A fitted model's guesses for real and hypothetical materials (not simulated directly).

[ML-DFT (r2SCAN)] Mn6V4Co2Pt3N5 (I-4m2): volume per atom = 11.4 A^3/atom
[ML-r2SCAN with spin–orbit coupling] Ba2Ca2Bi3 (C2/m): r2SCAN+SOC band gap = 0.52 eV
[ML-DFT (r2SCAN)] V2AlNi (P4/mmm): ε_2^inter(3 eV) = 19.1
[ML-hybrid DFT (HSE06)] Mg12Nb4V2W3O36 (R-3): predicted band gap in the presence of spin-orbit coupling = 4.12 eV
[ML-DFT (r2SCAN)] Nb2Co5B4 (Fmmm): ε_2^inter(1 eV) = 39.1
[ML-DFT (r2SCAN)] Ag8Cd4TiSi3S16 (I-4m2): maximum shear piezoelectric coefficient d = 20.3 pC/N
[ML-hybrid DFT (HSE06)] (110) Ge28H26Mn2Bi4O10 surface (P-1), from the bulk band edges: E_vac − E_CBM = 3.43 eV
[ML-DFT (r2SCAN)] YFe2CP (Cmcm): ε_2^inter(2 eV) = 18.9
[ML-DFT (r2SCAN)] kumtyubeite (Ca5Si2O8F2), for T = 300 K: lattice thermal conductivity κ_l in the c direction = 1.64 W m⁻¹ K⁻¹
[ML-DFT (r2SCAN)] La3Ag2Mg4 (C2/m): net spin moment = 0.003 μ_B/atom
[ML-DFT (r2SCAN)] Th5Mg3In9Cu2Pb4 (Immm): reflection dip wavelength λ_dip = 516 nm
[ML-DFT (r2SCAN)] Li3Mg6Co5Ge9B16 (Ima2): optical reflectivity R at 650 nm = 44.4 %
[ML-r2SCAN+rVV10 with HSE06 band edges] P-3m1 MgI2(0001) on Pnma SrY2O4(001): conduction band offset of MgI2 with respect to SrY2O4 = -1.69 eV
[ML-DFT (r2SCAN)] ScMg5Ni (Cmcm): ε_2^inter(3 eV) = 9.1
[ML-r2SCAN+rVV10] Ba6Y2Ga2Bi11 (I4/mmm): root-mean-square Fermi velocity = 8.4 ×10⁵ m/s
[ML-DFT (r2SCAN)] K4Na2Te4H12Ir3Au (Fm-3m): predicted band gap in the presence of spin-orbit coupling = 0.66 eV